Throughout this document, values are a machine-learned model's estimates of what the named functional would produce, not calculations or measurements. Some random noise has been added.

What does ML-r2SCAN give for the work of separation after relaxation of the Sr(001)/TiC(001) stack with O at a dose of 7.1e14 cm^-2 between the layers (remark: not checked against measurements)? about 0.1 J m-2.
Entry for Cr(110) on β-silicon nitride-type Si3N4(10-10) with H at a coverage of 0.56 ML between them (remark: this method failed its lab check): ML-r2SCAN+rVV10 work of separation (relaxed separated slabs minus the joined interface, per unit area, with the impurity on its preferred side) = 2.1 J m-2.
The work of adhesion (energy per area to part the interface into relaxed surfaces, leaving the impurity where the energy is lower) that ML-r2SCAN assigns to Ru(0001) bonded to BaO-terminated BaSnO3(001) with 0.47 ML of Mg in between (remark: not checked against measurements) is 1.1 J m-2.
ML-r2SCAN puts the film-substrate work of separation (including relaxation, with the impurity remaining on the surface where it is more stable) for the TiAl(101)/Al-terminated V2AlC(0001) junction incorporating F at a dose of 6.0e14 cm^-2 (remark: not checked against measurements) at 0.6 J m-2.
For the relaxed separation work (lower of the values for leaving the impurity on the film or on the substrate) of the Os(0001)/RuSi(110) interface after the addition of 2.4e14 atoms/cm² of F (remark: not checked against measurements), ML-r2SCAN yields 2.2 J m-2.
The table lists the ML-r2SCAN film-substrate work of separation (including relaxation, with the impurity remaining on the surface where it is more stable) for a layer of Ag(001) on a substrate of CoSi2(111) with B at a coverage of 1/2 ML sandwiched between them (remark: not checked against measurements) as 1.11 J m-2.
For Ag(001)/ZrN(001) with a sheet density of 3.8e14 H atoms per cm² between film and substrate (remark: not checked against measurements), the relaxed work of separation at the ML-r2SCAN level of theory is 1.3 J m-2.
The predicted relaxed interfacial work of separation for Bi(0001) deposited over an amount of N equivalent to 1.58 ML on NbO(110) (remark: this method has passed no lab check, and failed one on pairs that react), using ML-r2SCAN+rVV10, is 0.7 J m-2.
In ML-r2SCAN+rVV10, the film-substrate work of separation (including relaxation, with the impurity remaining on the surface where it is more stable) associated with Mg(0001) on V-terminated V3Si(001) with a sheet density of 1.0e15 O atoms per cm² between them (remark: this method has passed no lab check, and failed one on pairs that react) is 1.4 J m-2.
Note that the ML-r2SCAN separation energy per unit area (after relaxation, impurity kept on the side that minimizes the energy) for Ir(111) on Pt-terminated PtCoO2(0001) with 10.4 C atoms per square nanometre trapped beneath the film (remark: not checked against measurements) is 4.2 J m-2.
Entry for the Ag(001)/Ti-terminated Ti5Si3(0001) junction incorporating 6.3e14 atoms/cm² of H (remark: not checked against measurements): ML-r2SCAN relaxed work of separation = 1.72 J m-2.
What does ML-r2SCAN give for the impurity-modified work of separation of the Ba(110)/LaB6(111) stack with a sheet density of 3.4e14 F atoms per cm² between the layers (remark: not checked against measurements)? 1.10 J m-2.
The entry for Sn(100)/4H-type SiC(11-20) with Zr at 5.6 atoms per nm² between film and substrate (remark: not checked against measurements) records the ML-r2SCAN relaxed separation energy per unit area as 2.3 J m-2.
